Rough figures, taken from calculations and perturbed at random

{"formula": "wurtzite AlN", "case": "Si_Al-Si_Al complex", "xc": "approximate HSE06", "binding energy of the neutral pair [eV]": 0.59}
{"formula": "HfZrO4", "sg": "Pc", "case": "1NN complex of an extra H atom between lattice sites with W substituting for Hf, an ordered alloy", "xc": "approximate HSE06", "defect-pair binding energy for W_Hf(+1) + H_i(-1) → W_Hf–H_i(0) [eV]": 1.04}
{"formula": "HfO2", "sg": "Pca21", "case": "Ti on Hf's site next to Y on Hf's site", "xc": "approximate HSE06", "neutral binding energy [eV]": -0.03}
{"formula": "wurtzite GaN", "sg": "P63mc", "case": "complex of a Li atom occupying a Ga site and a Sn_Ga substitution", "xc": "approximate HSE06", "binding energy with the Fermi level at the conduction band's bottom [eV]": 0.79}
{"formula": "silicon", "case": "Bi on Si's site next to P on Si's site", "xc": "approximate HSE06", "binding energy (positive if they attract) (Fermi level at the conduction band's bottom) [eV]": 0.81}
{"formula": "4H-SiC", "case": "B on Si's site next to Mg on Si's site", "xc": "approximate HSE06", "remark": "B_Si–Mg_Si can rearrange into a lower defect", "binding energy (positive if they attract) (B_Si(-1) + Mg_Si(0) → B_Si–Mg_Si(-1)) [eV]": 0.2}
{"formula": "β-Ga2O3", "case": "substitutional nitrogen on the oxygen sublattice beside aluminum replacing a gallium atom", "xc": "approximate HSE06", "remark": "Al_Ga–N_O(+3) has rearranged away from the named sites", "fixed-charge binding energy for Al_Ga(0) + N_O(+3) → Al_Ga–N_O(+3) [eV]": -0.05}
{"formula": "α-quartz SiO2", "case": "substitutional C on the O site adjacent to C at a site normally held by O", "xc": "approximate HSE06", "neutral binding energy [eV]": 4.5}
{"formula": "hexagonal La2O3", "case": "missing lanthanum atom beside a Sr_La substitution", "xc": "approximate HSE06", "remark": "the host may rearrange around Sr_La–v_La(0); the host may rearrange around v_La(0)", "binding energy (positive if they attract) (between neutral defects) [eV]": 1.24}